Estimated by a model fitted to DFT

ML-estimated r2SCAN+rVV10 predicts that Ca4Sb2O (001) on top of BaSiO3 (001) has a work of separation of 0.97 J/m².
ML-estimated r2SCAN+rVV10 gives YPd3 (111) on top of Ti3AlC (100) a work of separation of 3.08 J/m².
ML-estimated r2SCAN+rVV10 gives Sn (101) on top of Ti2InN (0001) a work of separation of 3.28 J/m².
ML-estimated r2SCAN+rVV10 gives Ge (100) on top of Th2N2Te (102) a work of separation of 1.45 J/m².
ML-estimated r2SCAN+rVV10 predicts that SrTl (110) on top of Ba5Ta4O15 (0001) (remark: this method failed a lab check: work of separation) has a work of separation of 0.73 J/m².
ML-estimated r2SCAN+rVV10 predicts that CsPbF3 (110) on top of Ba3P14 (010) has a work of separation of 0.64 J/m².
ML-estimated r2SCAN+rVV10 gives ZrGe (001) on top of Ca4As2O (101) (remark: this method failed a lab check: work of separation) a work of separation of 1.31 J/m².
ML-estimated r2SCAN+rVV10 gives Pt2B (0001) on top of Ti3O (0001) a work of separation of 5.96 J/m².
ML-estimated r2SCAN+rVV10 predicts that Pm-3m SrHg(100) on Fd-3m HfW2(100) has a work of separation of 2.83 J/m².
ML-estimated r2SCAN+rVV10 gives Fm-3m Ir(111) on P6322 Ni3N(10-11) a work of separation of 4.54 J/m².
ML-estimated r2SCAN+rVV10 gives cubic ZnS (111)B on top of TeO2 (110) a work of separation of 0.64 J/m².
ML-estimated r2SCAN+rVV10 gives P-3m1 La2O2S(01-11) on I41/a CaZnF4(101) a work of separation of 1.06 J/m².
ML-estimated r2SCAN+rVV10 gives TiAl (001) on top of MnO (100) (remark: this method failed a lab check: work of separation) a work of separation of 2.93 J/m².
ML-estimated r2SCAN+rVV10 predicts that Pm-3m NbRh3(111) on Pnma YFeO3(110) (remark: this method failed a lab check: work of separation) has a work of separation of 2.46 J/m².
ML-estimated r2SCAN+rVV10 predicts that a Cd (0001)/X1 oxyorthosilicate-type La2SiO5 (100) stack (remark: this method failed a lab check: a work of adhesion's change between two substrates) has a work of separation of 0.69 J/m².
ML-estimated r2SCAN+rVV10 predicts that Ru (0001) on top of Ba3SnO (110) has a work of separation of 1.69 J/m².
ML-estimated r2SCAN+rVV10 gives a Rh (111)/Al-terminated γ-LiAlO2-type LiAlO2 (101) stack (remark: this method failed a lab check: a work of adhesion's change between two substrates) a work of separation of 1.56 J/m².
ML-estimated r2SCAN+rVV10 gives R-3m RbSmSe2(0001) on F-43m GaP(111)B a work of separation of 0.51 J/m².
ML-estimated r2SCAN+rVV10 predicts that SrPd2 (111) on top of InBO3 (10-11) (remark: this method failed a lab check: work of separation) has a work of separation of 1.85 J/m².
ML-estimated r2SCAN+rVV10 gives SiO2 (101) [P41212] on top of SeO2 (100) a work of separation of 2.21 J/m².
ML-estimated r2SCAN+rVV10 predicts that TiAl3 (112) on top of CoSi2 (110) has a work of separation of 3.32 J/m².
ML-estimated r2SCAN+rVV10 predicts that Ir3Si (101) on top of CoSn2 (100) has a work of separation of 2.72 J/m².
ML-estimated r2SCAN+rVV10 predicts that P63/mmc NiSb(10-10) on I-42m Cu2ZnGeS4(001) (remark: this method failed a lab check: work of separation) has a work of separation of 0.64 J/m².
ML-estimated r2SCAN+rVV10 gives NbAu2 (11-20) on top of TaNi2 (112) a work of separation of 3.87 J/m².
ML-estimated r2SCAN+rVV10 predicts that P42/mnm V8N(110) on Pm-3m BaSnO3(100) (remark: this method failed a lab check: work of separation) has a work of separation of 3.55 J/m².
ML-estimated r2SCAN+rVV10 predicts that NbAs2 (001) on top of MgPdF6 (01-12) (remark: this method failed a lab check: work of separation) has a work of separation of 4.68 J/m².
ML-estimated r2SCAN+rVV10 predicts that Pd3B (001) on top of La2TiO5 (001) (remark: this method failed a lab check: work of separation) has a work of separation of 1.74 J/m².
ML-estimated r2SCAN+rVV10 gives YMg (100) on top of CoPt (001) a work of separation of 4.16 J/m².
ML-estimated r2SCAN+rVV10 predicts that Pd (111) on top of SrZn2As2 (0001) (remark: this method failed a lab check: work of separation) has a work of separation of 2.26 J/m².
ML-estimated r2SCAN+rVV10 gives cubic TaN (100) on top of WB2 (10-12) a work of separation of 3.74 J/m².
ML-estimated r2SCAN+rVV10 gives Ti(0001) on C(110) (diamond structure) (remark: this method failed its lab check) a work of separation of 6.44 J/m².
ML-estimated r2SCAN+rVV10 gives ZrPtGe (100) on top of tetragonal YSi2 (101) a work of separation of 3.45 J/m².